Properties predicted by machine learning (not simulated directly).

crystal; symmetry; theory; remark; result
P4/mmm TaRu(101) on R3m Sb2TeSe2(0001); -; ML-r2SCAN+rVV10 with HSE06 band edges; this method failed a lab check; electron barrier height -0.13 eV
AgBiF2O; Cmcm; ML-r2SCAN+D4; -; incompressibility 74 GPa